{"compound": "Au5 Si4", "space_group": "C2", "method": "ML-r²SCAN", "plasma frequency [eV]": 3.14}
{"compound": "BaAu3Ga2", "space_group": "Cmcm", "method": "ML-r²SCAN", "plasma frequency [eV]": 3.52}